# Surrogate-model predictions for possibly hypothetical materials

We ran ML-r2SCAN on Tl2PoO3 (space group Pnma) and found that its specific heat at constant volume at 298 K is 0.199 kJ/(kg K). We ran ML-r2SCAN on Rb2Na2IrSe4 (space group P21/c) and found that its specific heat at constant volume at 298 K is 0.295 kJ/(kg K). We ran ML-r²SCAN+U on SrV26P2I8O32 (space group P-3) and found that its specific heat at constant volume at 298 K is 0.452 kJ/(kg K). When Na2Li2Mn2P2S (space group P21) is calculated with ML-r2SCAN, the specific heat at constant volume at 298 K is 0.764 kJ/(kg K). We ran ML-r2SCAN on Cs2NaAlH6 (space group R-3m) and found that its specific heat at constant volume at 298 K is 0.439 kJ/(kg K). We ran ML-r²SCAN+rVV10 on ScTl8Au3F48 (space group P-1) and found that its specific heat at constant volume at 298 K is 0.399 kJ/(kg K). When MgIn2GeO6 (space group R3) is calculated with ML-r2SCAN, the specific heat at constant volume at 298 K is 0.443 kJ/(kg K). When CsAgZrSeS2 (space group P21/m) is calculated with ML-r2SCAN, the specific heat at constant volume at 298 K is 0.298 kJ/(kg K).